Rough figures, taken from calculations and perturbed at random

With approximate HSE, we obtain for a Lu dopant on a Hf site neighboring a Sr dopant on a Hf site in monoclinic HfO2 (remark: the host may rearrange around Lu_Hf–Sr_Hf(-1); the host may rearrange around Sr_Hf(0)) a binding energy of the complex (positive if bound) for Lu_Hf′ + Sr_Hf× → (Lu_Hf–Sr_Hf)′ of 0.65 eV.

Calculations on a Si dopant on a La site neighboring a Sr dopant on a La site in hexagonal La2O3 in P-3m1 with approximate HSE yield a binding energy of the complex (positive if bound) for Si_La′ + Sr_La′ → (Si_La–Sr_La)′′ of 0.12 eV.

Calculations on a C dopant on an O site neighboring a Sn dopant on a Si site in alpha-quartz O2Si with approximate HSE (remark: C_O–Sn_Si(+3) may not be converged) yield a binding energy of the complex (positive if bound) for C_O•• + Sn_Si× + h⁺ → (C_O–Sn_Si)••• of 3.26 eV.

Calculations on interstitial C next to interstitial H in diamond cubic Si in Fd-3m with approximate HSE yield a binding energy of the complex (positive if bound) for C_i× + H_i′ → (C_i–H_i)′ of 2.43 eV.

With approximate HSE, we obtain for an In dopant on a Ga site neighboring a vacancy on the As sublattice in ZB AsGa (remark: v_As can rearrange into a lower defect) a binding energy of the complex (positive if bound) for In_Ga× + V_As′ + e⁻ → (In_Ga–V_As)′′ of 0.79 eV.

Calculations on a Hf dopant on a Zr site neighboring a Nb dopant on a Zr site in monoclinic O2Zr in P21/c with approximate HSE yield a binding energy of the complex (positive if bound) for Hf_Zr× + Nb_Zr′ → (Hf_Zr–Nb_Zr)′ of -0.09 eV.

Calculations on a P dopant on a S site neighboring a vacancy on the Mo sublattice in 2H-MoS2 with approximate HSE (remark: P_S–v_Mo can rearrange into a lower defect) yield a binding energy of the complex (positive if bound) for P_S′ + V_Mo′ → (P_S–V_Mo)′′ of 0.67 eV.

With approximate HSE, we obtain for B on Ga's site next to F on N's site in wurtzite GaN in P63mc a binding energy of the complex (positive if bound) for B_Ga× + F_N× → (B_Ga–F_N)× of 0.83 eV.

With approximate HSE, we obtain for a C dopant on a N site neighboring an O dopant on a N site in h-BN in P63/mmc a binding energy of the complex (positive if bound) for C_N× + O_N• → (C_N–O_N)• of 0.25 eV.

Calculations on a Cl dopant on a C site neighboring a vacancy on the C sublattice in 4H-CSi with approximate HSE (remark: Cl_C–v_C(-1) has rearranged away from the named sites) yield a binding energy of the complex (positive if bound) for Cl_C× + V_C′ → (Cl_C–V_C)′ of 3.07 eV.

With approximate HSE, we obtain for a Ge dopant on an Al site neighboring a Hf dopant on an Al site in wurtzite AlN in P63mc a binding energy of the complex (positive if bound) for neutral pair from neutral constituents of 1.3 eV.

With approximate HSE, we obtain for a Be dopant on a Ga site neighboring interstitial H in monoclinic Ga2O3 a binding energy of the complex (positive if bound) for Be_Ga′ + H_i• → (Be_Ga–H_i)× of 0.7 eV.

Calculations on a N dopant on an O site neighboring a Ti dopant on a Hf site in ordered Hf0.5Zr0.5O2 in Pc (an ordered alloy) with approximate HSE (remark: the host may rearrange around N_O–Ti_Hf(+5); the host may rearrange around N_O(+5); N_O(+5) may not be converged) yield a binding energy of the complex (positive if bound) for N_O••••• + Ti_Hf× → (N_O–Ti_Hf)••••• of 1.63 eV.

Calculations on a Ge dopant on an Al site neighboring a Hf dopant on an Al site in alpha-Al2O3 with approximate HSE (remark: some electrons of Ge_Al–Hf_Al(-4) may be the host's own; Ge_Al–Hf_Al(-4) may not be converged; the host may rearrange around Ge_Al–Hf_Al(-4); some electrons of Ge_Al(-3) may be the host's own) yield a binding energy of the complex (positive if bound) for Ge_Al′′′ + Hf_Al′ → (Ge_Al–Hf_Al)′′′′ of 1.31 eV.

With approximate HSE, we obtain for Ag on Cd's site next to a vacancy of Cd in zinc-blende CdTe in F-43m (remark: Ag_Cd–v_Cd can rearrange into a lower defect) a binding energy of the complex (positive if bound) for Ag_Cd× + V_Cd× → (Ag_Cd–V_Cd)× of 0.54 eV.

Calculations on interstitial H neighboring interstitial H in beta-N4Si3 with approximate HSE yield a binding energy of the complex (positive if bound) for neutral pair from neutral constituents of 4.3 eV.